Surrogate-model predictions

formula, theory, remark, work per unit area to separate the interface into two free surfaces [J m-2]
C2/m CoGe(110) on Pm-3m YbPd(111), ML-r2SCAN+rVV10, -, 3
LuIr2(111) deposited on TbZn(111), ML-r2SCAN+rVV10, -, 4.6
LaRhO3(100) deposited on KMgH3(110), ML-r2SCAN+rVV10, -, 2.9
YSi(001) deposited on Tc(10-11), ML-r2SCAN+rVV10, -, 3.4
R-3 Ba2BiSbO6(01-12) on Fm-3m PbSe(110), ML-r2SCAN+rVV10, -, 0.9
Fm-3m ZrO2(111) on R-3c Al2O3(0001), ML-r2SCAN+rVV10, -, 1.2
Cr5B3(001) deposited on TiO2(112) [I41/amd], ML-r2SCAN+rVV10, this method failed a lab check: work of separation, 2.9
HfRu(110) deposited on Ba2ZrO4(001), ML-r2SCAN+rVV10, this method failed a lab check: work of separation, 1.1
Pt(111) deposited on Ti6O(0001), ML-r2SCAN+rVV10, -, 6.5
Hf2Ge(101) deposited on LiTaO3(11-20), ML-r2SCAN+rVV10, this method failed a lab check: work of separation, 1.9
ScSi(001) deposited on ScTaO4(110), ML-r2SCAN+rVV10, this method failed a lab check: work of separation, 1.4
Pt2Ge(11-21) deposited on MnTiO3(01-12), ML-r2SCAN+rVV10, this method failed a lab check: work of separation, 1.4
Cu3Al(021) deposited on AgGaS2(110), ML-r2SCAN+rVV10, this method failed a lab check: work of separation, 1.5
Bi4Se3(0001) deposited on AlInAs2(100) [zincblende (110)], ML-r2SCAN+rVV10, this method failed a lab check: work of separation, 0.3
Pd2Si(0001) deposited on Sn(101), ML-r2SCAN+rVV10, -, 2.2
Fm-3m Pb(100) on Fd-3m LaNi2(110), ML-r2SCAN+rVV10, -, 1.8